amorphous SiO<sub>2</sub>–HfO<sub>2</sub> dielectric stack incorporating a layer of Pa–Po–O with cation fractions of 75% Pa and 25% Po by ML-r2SCAN (remark: a learned potential made the glass; this method failed a lab check; the HfO2 is largely crystalline) => threshold shift -0.605 V
amorphous SiO<sub>2</sub>/HfO<sub>2</sub> with a mixed-oxide dipole layer (50% Tm, 50% Ce, 10.9×10¹⁴ cations/cm²) by ML-r2SCAN (remark: a learned potential made the glass; this method failed a lab check; the HfO2 is largely crystalline) => threshold shift -0.385 V
amorphous SiO<sub>2</sub>–HfO<sub>2</sub> dielectric stack incorporating a layer of Th–Ti–O with cation fractions of 50% Th and 50% Ti by ML-r2SCAN (remark: a learned potential made the glass; this method failed a lab check; the HfO2 is largely crystalline) => threshold shift -0.218 V
amorphous SiO<sub>2</sub>–HfO<sub>2</sub> dielectric stack incorporating a layer of Nd–Ba–O with cation fractions of 75% Nd and 25% Ba by ML-r2SCAN (remark: a learned potential made the glass; this method failed a lab check; the HfO2 is largely crystalline) => threshold shift -0.848 V
amorphous SiO<sub>2</sub>–HfO<sub>2</sub> dielectric stack incorporating a layer of Pa–La–O with cation fractions of 50% Pa and 50% La by ML-r2SCAN (remark: a learned potential made the glass; this method failed a lab check; the HfO2 is largely crystalline) => threshold shift -0.348 V
amorphous SiO<sub>2</sub>–HfO<sub>2</sub> dielectric stack whose thulium oxide interlayer contains 3.6×10¹⁴ cations per square centimetre by ML-r2SCAN (remark: a learned potential made the glass; this method failed a lab check; the HfO2 is largely crystalline) => threshold shift -0.244 V
amorphous SiO<sub>2</sub>–HfO<sub>2</sub> dielectric stack incorporating a layer of Ra–Al–O with cation fractions of 75% Ra and 25% Al by ML-r2SCAN (remark: a learned potential made the glass; this method failed a lab check; the HfO2 is largely crystalline) => threshold shift -0.882 V
amorphous SiO<sub>2</sub>–HfO<sub>2</sub> dielectric stack incorporating a layer of V–Mg–O with cation fractions of 50% V and 50% Mg by ML-r2SCAN (remark: a learned potential made the glass; this method failed a lab check; the HfO2 is largely crystalline) => threshold shift -0.206 V
amorphous SiO2/HfO2 with an oxide layer of 50% Sc and 50% Ti by ML-r2SCAN (remark: a learned potential made the glass; this method failed a lab check; the HfO2 is largely crystalline) => threshold shift -0.070 V
amorphous SiO2/HfO2 with an oxide layer of 50% Cs and 50% Tc by ML-r2SCAN (remark: a learned potential made the glass; this method failed a lab check; the HfO2 is largely crystalline) => threshold shift -1.220 V
a-SiO<sub>2</sub>/a-HfO<sub>2</sub> interface with NbO_x interlayer by ML-r2SCAN (remark: a learned potential made the glass; this method failed a lab check; the HfO2 is largely crystalline) => threshold shift -0.238 V
amorphous SiO2/HfO2 with an oxide layer of Gd by ML-r2SCAN (remark: a learned potential made the glass; this method failed a lab check; the HfO2 is largely crystalline) => threshold shift -0.446 V
amorphous SiO<sub>2</sub>–HfO<sub>2</sub> dielectric stack incorporating a layer of Pa–Al–O with cation fractions of 75% Pa and 25% Al by ML-r2SCAN (remark: a learned potential made the glass; this method failed a lab check; the HfO2 is largely crystalline) => threshold shift -0.107 V
amorphous SiO<sub>2</sub>–HfO<sub>2</sub> dielectric stack incorporating a layer of In–Po–O with cation fractions of 50% In and 50% Po by ML-r2SCAN (remark: a learned potential made the glass; this method failed a lab check; the HfO2 is largely crystalline) => threshold shift -0.579 V
amorphous SiO<sub>2</sub>–HfO<sub>2</sub> dielectric stack incorporating a layer of Ba–V–O with cation fractions of 50% Ba and 50% V by ML-r2SCAN (remark: a learned potential made the glass; this method failed a lab check; the HfO2 is largely crystalline) => threshold shift -0.775 V
a-SiO<sub>2</sub>/a-HfO<sub>2</sub> interface with MoO_x interlayer by ML-r2SCAN (remark: a learned potential made the glass; this method failed a lab check; the HfO2 is largely crystalline) => threshold shift -0.245 V
amorphous SiO<sub>2</sub>–HfO<sub>2</sub> dielectric stack incorporating a layer of Ra–Te–O with cation fractions of 75% Ra and 25% Te by ML-r2SCAN (remark: a learned potential made the glass; this method failed a lab check; the HfO2 is largely crystalline) => threshold shift -1.173 V
amorphous SiO<sub>2</sub>–HfO<sub>2</sub> dielectric stack incorporating a layer of Si–Th–O with cation fractions of 50% Si and 50% Th by ML-r2SCAN (remark: a learned potential made the glass; this method failed a lab check; the HfO2 is largely crystalline) => threshold shift -0.306 V
amorphous SiO<sub>2</sub>–HfO<sub>2</sub> dielectric stack incorporating a layer of La–Rb–O with cation fractions of 75% La and 25% Rb by ML-r2SCAN (remark: a learned potential made the glass; this method failed a lab check; the HfO2 is largely crystalline) => threshold shift -1.021 V
amorphous SiO<sub>2</sub>–HfO<sub>2</sub> dielectric stack incorporating a layer of Sr–P–O with cation fractions of 75% Sr and 25% P by ML-r2SCAN (remark: a learned potential made the glass; this method failed a lab check; the HfO2 is largely crystalline) => threshold shift -0.944 V
amorphous SiO<sub>2</sub>–HfO<sub>2</sub> dielectric stack whose bismuth oxide interlayer contains 3.6×10¹⁴ cations per square centimetre by ML-r2SCAN (remark: a learned potential made the glass; this method failed a lab check; the HfO2 is largely crystalline) => threshold shift -0.719 V
amorphous SiO2/HfO2 with an oxide layer of 75% Nb and 25% Ce by ML-r2SCAN (remark: a learned potential made the glass; this method failed a lab check; the HfO2 is largely crystalline) => threshold shift -0.384 V
amorphous SiO2/HfO2 with an oxide layer of 50% Ta and 50% Tm by ML-r2SCAN (remark: a learned potential made the glass; this method failed a lab check; the HfO2 is largely crystalline) => threshold shift -0.083 V
amorphous SiO2/HfO2 with an oxide layer of 50% B and 50% Sn by ML-r2SCAN (remark: a learned potential made the glass; this method failed a lab check; the HfO2 is largely crystalline) => threshold shift -0.084 V
a-SiO<sub>2</sub>/a-HfO<sub>2</sub> interface with InO_x interlayer by ML-r2SCAN (remark: a learned potential made the glass; this method failed a lab check; the HfO2 is largely crystalline) => threshold shift -0.168 V
amorphous SiO<sub>2</sub>–HfO<sub>2</sub> dielectric stack incorporating a layer of C–Ca–O with cation fractions of 50% C and 50% Ca by ML-r2SCAN (remark: a learned potential made the glass; this method failed a lab check; the HfO2 is largely crystalline) => threshold shift -0.766 V
amorphous SiO<sub>2</sub>–HfO<sub>2</sub> dielectric stack incorporating a layer of Ac–Ti–O with cation fractions of 50% Ac and 50% Ti by ML-r2SCAN (remark: a learned potential made the glass; this method failed a lab check; the HfO2 is largely crystalline) => threshold shift -0.376 V
amorphous SiO<sub>2</sub>–HfO<sub>2</sub> dielectric stack incorporating a layer of Ga–Li–O with cation fractions of 50% Ga and 50% Li by ML-r2SCAN (remark: a learned potential made the glass; this method failed a lab check; the HfO2 is largely crystalline) => threshold shift -0.529 V
amorphous SiO<sub>2</sub>–HfO<sub>2</sub> dielectric stack incorporating a layer of B–Eu–O with cation fractions of 75% B and 25% Eu by ML-r2SCAN (remark: a learned potential made the glass; this method failed a lab check; the HfO2 is largely crystalline) => threshold shift -0.270 V
amorphous SiO<sub>2</sub>–HfO<sub>2</sub> dielectric stack incorporating a layer of Ta–Tl–O with cation fractions of 75% Ta and 25% Tl by ML-r2SCAN (remark: a learned potential made the glass; this method failed a lab check; the HfO2 is largely crystalline) => threshold shift -0.452 V
amorphous SiO2/HfO2 with an oxide layer of 75% Sc and 25% W by ML-r2SCAN (remark: a learned potential made the glass; this method failed a lab check; the HfO2 is largely crystalline) => threshold shift -0.123 V
amorphous SiO<sub>2</sub>–HfO<sub>2</sub> dielectric stack whose titanium oxide interlayer contains 3.6×10¹⁴ cations per square centimetre by ML-r2SCAN (remark: a learned potential made the glass; this method failed a lab check; the HfO2 is largely crystalline) => threshold shift -0.090 V